However they are worded, all statements below give machine-learned estimates of the named method's results, not calculations or measurements. Some random noise has been added.

System: the C-Sb pair (C(i)–Sb(O)) in beta-Ga2O3 (C2/m, #12); functional: surrogate HSE06; binding energy (positive if they attract) (between neutral defects): 0.36 eV.
For the Eb for neutral pair from neutral constituents (isolated defects minus complex) of a defect pair of a lanthanum-on-zinc substitution and aluminum at an interstitial site in ZnO, surrogate HSE06 yields -0.4 eV.
As for the Zr<sub>i</sub>–V<sub>O</sub> pair in hexagonal La<sub>2</sub>O<sub>3</sub> (P-3m1), the binding energy (energy cost of separating the pair) for neutral pair from neutral constituents with surrogate HSE06 comes out at about 1.3 eV.
Our surrogate HSE06 estimate of the binding energy Eb (neutral defects, positive = bound) for the complex formed by a cerium vacancy defect and the oxygen self-interstitial (Vac_Ce–O_i) in ceria (CeO2) is 0.9 eV.
For the binding energy of the complex (positive if bound) for neutral pair from neutral constituents of the Vac_Zn–Cr_i pair in ZnTe (F-43m, no. 216), surrogate HSE06 yields 3.7 eV.
Based on surrogate HSE06, the binding energy (neutral defects, isolated defects minus complex) for the complex formed by an interstitial Au atom and Si substituting for O in hexagonal lanthanum oxide is estimated at about 0.8 eV.
Turning to the (Ta_i–Ca_Ti) defect complex in rutile titanium dioxide, the surrogate HSE06 pair binding energy (neutral pair from neutral constituents, > 0 is attractive) amounts to 5.6 eV.
System: a defect pair of a substitutional lanthanum impurity at the tin site and a substitutional selenium impurity at the oxygen site in rutile tin(IV) oxide; functional: surrogate HSE06; binding energy (positive if they attract) (between neutral defects): 0.1 eV.
Surrogate HSE06 puts the E_b (neutral defects, energy cost of separating the pair) for a B_{i}-W_{i} pair in ordered Hf0.5Zr0.5O2 (Pc, No. 7, ordered alloy) at about 0.2 eV.
For Nb on Cd's site next to interstitial Ni in zinc-blende CdTe (F-43m), surrogate HSE06 gives the association energy for neutral defects (> 0 is attractive) as 1.4 eV.
Here the E_bind (> 0 is attractive) for neutral defects for the Pd interstitial adjacent to substitutional As on the O site in cubic yttrium(III) oxide (Ia-3) is given by surrogate HSE06 as 4.0 eV.
Estimated E_bind for neutral defects (isolated defects minus complex) for Pt on Ge's site next to interstitial O in alpha-quartz GeO2 (P3121) (surrogate HSE06): 2.0 eV.
Entry for S on O's site next to interstitial Mn in monoclinic ZrO2 (P21/c): surrogate HSE06 binding energy (positive if they attract) (between neutral defects) = 0.28 eV.
In surrogate HSE06, the binding energy of the complex (neutral pair from neutral constituents, positive = bound) associated with the Cu-Br pair (Cu_i–Br_Sb) in zincblende gallium antimonide is 0.7 eV.
